Surrogate-model predictions

[ML-estimated r2SCAN+rVV10] B2 HoHg (100) covered by hexagonal Mg (10-10): work of interfacial separation = 1.78 J m⁻²
[ML-estimated r2SCAN+rVV10] hexagonal Mo2GaC (10-10) covered by cubic RuAl (110): work of interfacial separation = 2.78 J m⁻²